These calculated values have been blurred a little, so none is exact

| Crystal | Case | Theory | Remark | E_C − ε(0/-4) [eV] |
|---|---|---|---|---|
| anatase TiO2 | vacant Ti site | approximate HSE06 | the host may rearrange around v_Ti(0) | 1.48 |